Surrogate-model predictions

estimated r2SCAN+rVV10 run on Fe (110) on top of M′-fergusonite-type YTaO4 (010) (remark: this method failed a lab check: a work of adhesion's change between two substrates) finished: work of interfacial separation per unit area = 1.09 J m-2
estimated r2SCAN+rVV10 run on tetragonal YSi2 (001) on a CaGe2O5 (010) substrate (remark: this method failed a lab check: work of separation) finished: interface separation energy = 0.73 J m-2
estimated r2SCAN+rVV10 run on Hf (0001) on a CsBr (110) substrate (remark: this method failed a lab check: work of separation) finished: interface separation energy = 0.59 J m-2
estimated r2SCAN+rVV10 run on P63/mmc Ta4AlC3(0001) on R32 Ni3S2(01-12) finished: interface separation energy = 3.76 J m-2
estimated r2SCAN+rVV10 run on P-3m1 AgScSe2(10-10) on F-43m ZnS(111)A finished: interface separation energy = 1.08 J m-2
estimated r2SCAN+rVV10 run on TaS2 (0001) on a Ge (110) substrate (remark: this method failed a lab check: work of separation) finished: interface separation energy = 0.76 J m-2
estimated r2SCAN+rVV10 run on Mg (0001) on a ScAs (100) substrate finished: interface separation energy = 1.13 J m-2
estimated r2SCAN+rVV10 run on Pt2Ge (11-21) on a fcc Co (100) substrate finished: interface separation energy = 3.61 J m-2
estimated r2SCAN+rVV10 run on YNi2 (111) on a TaNi3 (001) substrate finished: interface separation energy = 3.81 J m-2
estimated r2SCAN+rVV10 run on Cu2O (111) on a MgBe2N2 (0001) substrate finished: interface separation energy = 1.54 J m-2
estimated r2SCAN+rVV10 run on Al (100) on a Po (100) substrate finished: interface separation energy = 0.83 J m-2
estimated r2SCAN+rVV10 run on Pa-3 SrN2O6(100) on P4/nmm WO3(001) finished: interface separation energy = 0.7 J m-2
estimated r2SCAN+rVV10 run on HfMo2 (110) on a HfSe3 (10-1) substrate (remark: this method failed a lab check: work of separation) finished: interface separation energy = 3.25 J m-2
estimated r2SCAN+rVV10 run on Ni3B (010) on a Cu3Al (021) substrate finished: interface separation energy = 4.68 J m-2
estimated r2SCAN+rVV10 run on P63/mmc Zr2InN(0001) on R-3m B13C2(0001) finished: interface separation energy = 5.16 J m-2
estimated r2SCAN+rVV10 run on Fm-3m Pd(100) on Fm-3m GeTe(111) (remark: this method failed a lab check: work of separation) finished: interface separation energy = 2.51 J m-2
estimated r2SCAN+rVV10 run on NiAl (110) on a ZrGeTe4 (010) substrate (remark: this method failed a lab check: work of separation) finished: interface separation energy = 0.6 J m-2
estimated r2SCAN+rVV10 run on Fm-3m ScSe(100) on Pm-3m ZrIr3(110) finished: interface separation energy = 3.55 J m-2
estimated r2SCAN+rVV10 run on ZrTe (10-10) on an YSi (010) substrate finished: interface separation energy = 1.31 J m-2
estimated r2SCAN+rVV10 run on YH2 (111) on a MgF2 (110) substrate (remark: this method failed a lab check: work of separation) finished: interface separation energy = 0.64 J m-2
estimated r2SCAN+rVV10 run on Pm-3m PrCd(111) on Fm-3m Na2S(111) (remark: this method failed a lab check: work of separation) finished: interface separation energy = 0.72 J m-2
estimated r2SCAN+rVV10 run on IrO2 (100) on a BaAg2 (011) substrate finished: interface separation energy = 2.34 J m-2
estimated r2SCAN+rVV10 run on La(111) on Al-ended Ta2AlC(0001) (211 MAX structure) (remark: this method has passed no lab check, and failed one on pairs that react) finished: work of interfacial separation per unit area = 2.54 J m-2
estimated r2SCAN+rVV10 run on Pm-3m MgAu(111) on Pm-3m PrHg(100) finished: interface separation energy = 2.4 J m-2
estimated r2SCAN+rVV10 run on Pm-3m KMgF3(100) on I4/mcm KN3(112) finished: interface separation energy = 0.5 J m-2
estimated r2SCAN+rVV10 run on CoSi (100) on a PdHg (110) substrate finished: interface separation energy = 2.4 J m-2
estimated r2SCAN+rVV10 run on NaF (100) on a KMgF3 (100) substrate finished: interface separation energy = 0.54 J m-2
estimated r2SCAN+rVV10 run on Fm-3m HfN(100) on P3221 SiO2(10-10) (remark: this method failed a lab check: work of separation) finished: interface separation energy = 2.84 J m-2
estimated r2SCAN+rVV10 run on cubic LaAlO3 (110) on a TiO2 (112) (I41/amd) substrate finished: interface separation energy = 2.02 J m-2
estimated r2SCAN+rVV10 run on ZnF2 (110) on a CoF2 (100) substrate finished: interface separation energy = 0.76 J m-2
estimated r2SCAN+rVV10 run on HfB2 (0001) on an YMg (100) substrate finished: interface separation energy = 4.29 J m-2
estimated r2SCAN+rVV10 run on Pt2B (0001) on an AgScSe2 (0001) substrate (remark: this method failed a lab check: work of separation) finished: interface separation energy = 1.59 J m-2